These calculated values have been blurred a little, so none is exact

SiO2, +1 state of F on O moving with a neighbouring V_O, α-quartz; approximate r2SCAN (remark: r2SCAN's barrier changed by +0.31 eV from the smaller supercell to the larger, so it may not be converged in the cell's size; The r2SCAN search in 72 sites also met a path whose top is at only about 4.1 eV; At the highest saddle the closed shell isn't the lowest electronic state); long-range migration barrier (in all three dimensions): 4.68 eV
hafnon, HfSiO4, N_O substitutional defect next to N at a site normally held by O; approximate HSE06; 0/-2 thermodynamic level (from VBM): 3.47 eV
cubic BN, C replacing a B atom paired with a V_N vacancy; approximate HSE06 (remark: C_B–v_N(-2) can rearrange into a lower defect; the host may rearrange around C_B–v_N(-2); C_B–v_N can rearrange into a lower defect; v_N can rearrange into a lower defect); equilibrium binding energy at the conduction band's bottom: 3.69 eV
monoclinic ZrO2, La on Zr's site next to Sr on Zr's site; approximate HSE06 (remark: the host may rearrange around La_Zr–Sr_Zr(0); the host may rearrange around Sr_Zr(0)); pair binding energy at total charge 0: 1.3 eV
zinc-blende BAs, vacancy of As next to a vacancy of B; approximate HSE06 (remark: v_As–v_B(-1) can rearrange into a lower defect; v_As–v_B can rearrange into a lower defect; v_As(0) can rearrange into a lower defect); pair binding energy at total charge -1: 2.69 eV
SiC, interstitially diffusing Cu with charge +1, 4H; approximate r2SCAN; migration barrier (in all three dimensions): 1.86 eV
wurtzite GaN (P63mc), Zn occupying one Ga site and F at a site normally held by N side by side; approximate HSE06; transition level above valence band (+1/-1): 3.71 eV
fluorite CaF2, O atom occupying a F site; approximate HSE06 (remark: the host may rearrange around O_F(+1)); ε(+1/0) − E_V: 1.96 eV
HfO2 (Pca21), Ti on Hf's site next to Y on Hf's site; approximate HSE06; ε(0/-1) referenced to the valence band edge: 0.84 eV
wurtzite AlN, Be occupying one Al site with a single Li atom replacing Al as its nearest neighbour; approximate HSE06; pair binding energy (Be_Al(-1) + Li_Al(-1) → Be_Al–Li_Al(-2)): 0.44 eV
ZrSiO4 (I41/amd), nearest-neighbor pair of interstitial hydrogen and a La_Zr substitution; approximate HSE06; reaction energy gain for La_Zr(-1) + H_i(+1) → La_Zr–H_i(0): 0.79 eV
quartz-type GeO2, single Hf atom replacing Ge with the Ge vacancy as its nearest neighbour; approximate HSE06 (remark: the host may rearrange around Hf_Ge–v_Ge(+1)); +1/0 level below the conduction band minimum: 5.3 eV
zinc-blende GaAs, nearest-neighbor pair of a Zn atom occupying a Ga site and Zn at a Ga site; approximate HSE06; binding energy (positive if they attract) (between neutral defects): 0.01 eV
InGaZnO4 (P2/m), Hf at a site normally held by In as a nearest neighbour of an empty In lattice site, an ordered alloy; approximate HSE06 (remark: the host may rearrange around Hf_In–v_In(+1); Hf_In–v_In can rearrange into a lower defect; the host may rearrange around v_In(0)); association energy for Hf_In(+1) + v_In(0) → Hf_In–v_In(+1): 0.96 eV
α-Al2O3, 1NN complex of Y substituting for Al with a vacant Al site; approximate HSE06 (remark: the host may rearrange around Y_Al–v_Al(+3); Y_Al–v_Al(+2) can rearrange into a lower defect; the host may rearrange around Y_Al–v_Al(+2); Y_Al–v_Al can rearrange into a lower defect); thermodynamic +3/+2 level above the valence band: 0.2 eV
Si-I, Te_Si substitutional defect in the first coordination shell of As on the Si sublattice; approximate HSE06; binding energy (positive if they attract) (As_Si(+1) + Te_Si(0) → As_Si–Te_Si(+1)): 0.83 eV
HfZrO4 (Pc), N on O's site next to a vacancy of O, an ordered alloy; approximate HSE06 (remark: a level of N_O–v_O may be missing); position of the -2/-3 level above the VBM: 4.62 eV
beta-Ga2O3 (C2/m), complex of In on the Ga site and a S_O substitution; approximate HSE06; binding energy for all-neutral constituents: 0.17 eV
AlAs (F-43m), interstitial ruthenium diffusion, zinc-blende, charge 0, unpaired electrons: 2; approximate r2SCAN; migration barrier (in all three dimensions): 1.58 eV
In2O3 (Ia-3), -3 state of La substituting In and migrating via a In vacancy, bixbyite; approximate r2SCAN; long-range migration barrier (in all three dimensions): 2.52 eV
rhombohedral LaAlO3, Mg_Al substitution next to Si in place of one Al atom; approximate HSE06; ε(+2/+1) measured down from the conduction band edge: 5.04 eV
GaP (F-43m), Pt migration by the interstitial mechanism, zinc-blende, charge 0; approximate HSE06; kinetic barrier to long-range diffusion (in all three dimensions): 0.63 eV